formula & space group & system & method & remark & result \\
\hline
As2 S6 Tl1 V1 & P2/c, #13 & neutral sulfur vacancy, at the S-rich extreme & ML-r2SCAN+rVV10 & - & formation energy 0.58 eV \\
Pt3Sn(111) on Ta-terminated tungsten carbide-type TaN(10−12) & - & - & ML-r2SCAN+rVV10 & this method failed a lab check & work of separation 4.38 J/m² \\
ordered Mg0.5Cd0.5O(011) slab & Pnma, #62 & - & ML-r2SCAN+rVV10 & - & surface energy 1.40 J/m² \\
P & Cmce & dilute Al solute & ML-r2SCAN+rVV10 & - & heat of solution from its element 0.40 eV \\
Ba1 N4 Ni2 & Cmmm, #65 & - & ML-r2SCAN, quasi-harmonic to first order & - & mean linear thermal expansion at 300 K by r2SCAN 12.2 10⁻⁶/K \\
Li4 O5 Te1 & P-1, #2 & - & ML-r2SCAN meta-GGA & without LO-TO splitting & highest zone-center phonon frequency 735 cm⁻¹ \\
Cu4 P10 Sn1 & R3m, #160 & hydrogen at an interstitial site & ML-DD-RSH-CAM & further charges may be stable & transition level above valence band (+1/0) 0.92 eV \\
film of Ba2ZrO4(001) on PbZrO3(100), lattice match 2 & - & - & ML-r2SCAN+rVV10 with HSE06 band edges & - & valence offset (film less substrate) -0.47 eV \\
TbBiSe3 & Pnma & - & ML-r2SCAN+rVV10 & 4f levels left out & estimated band gap 1.49 eV \\
Mo1 Na2 S4 V2 & P-1, #2 & - & ML-HSE06 hybrid DFT & - & electronic permittivity 9.5 \\
LaNbO4 & Cmc21 & neutral O vacancy, O-rich & ML-r2SCAN meta-GGA & - & formation energy 5.91 eV \\
Cu1 Pb1 Pd1 S3 & P212121, #19 & neutral sulfur vacancy, at the S-rich extreme & ML-r2SCAN meta-GGA & - & formation energy 1.40 eV \\